Crystal & Symmetry & System & Theory & Remark & Result \\
\hline
Yb2CdGe2 & P4/mbm & - & ML-r2SCAN, from the Fermi surface & - & mean free-carrier plasma frequency ω$_{pl}$ 2.66 eV \\
Pd$_2$CuSn$_4$(10$\bar{1}$7) & R$\bar{3}$m, rhombohedral & - & ML-r2SCAN & - & work function Φ 4.40 eV \\
Zr$_3$Mn$_2$BeS$_{24}$ & Ia$\bar{3}$, cubic & - & ML-r2SCAN & - & predicted bandgap energy 0.08 eV \\
amorphous Si52Sn21Ge15Mg12 oxide & - & - & ML-r2SCAN & a learned potential made the glass & static dielectric constant ε$_0$ 6.68 \\
Hg3GaSb3 & P-4m2 & - & ML-r2SCAN+rVV10 & - & predicted bandgap energy 0.00 eV \\
AgAuAl$_2$O$_4$ & P$\bar{6}$m2, hexagonal & $\mathrm{F_{O}}$ center & an ML model of the study of a defect (r2SCAN, against HSE06's band edges) & further charges may be stable & energy of formation of the defect with the Fermi energy at the gap centre, in the growth limit that favours it 2.06 eV \\
1L-PdS$_2$/PdBi$_2$ & - & - & ML-r2SCAN+rVV10 & - & unrelaxed work of adhesion 0.39 J m-2 \\
tetragonal ZrO$_2$(001) with an orthorhombic Sn$_2$S$_3$(001) overlayer & - & - & ML-r2SCAN+rVV10 & this method failed a lab check & work of separation 0.37 J m-2 \\
rhombohedral Sb$_2$TeSe$_2$(0001)/rhombohedral IrF$_3$(01$\bar{1}$2) & - & - & ML-r2SCAN+rVV10 with HSE06 band edges & - & valence band lineup (Sb$_2$TeSe$_2$ measured from IrF$_3$) 0.73 eV \\
Ba$_2$RhPt$_3$ & R$\bar{3}$m, rhombohedral & - & ML-r2SCAN & - & shear elastic modulus 42.9 GPa \\
rhombohedral CdCN$_2$(01$\bar{1}$2)/orthorhombic SrBi$_2$Ta$_2$O$_9$(100) & - & - & ML-r2SCAN+rVV10 with HSE06 band edges & - & valence band lineup (CdCN$_2$ measured from SrBi$_2$Ta$_2$O$_9$) 1.67 eV \\
1L-phosphorene/1T-TaS$_2$ & - & - & ML-r2SCAN+rVV10 with HSE06 band edges & this method failed a lab check & electron Schottky barrier 1.18 eV \\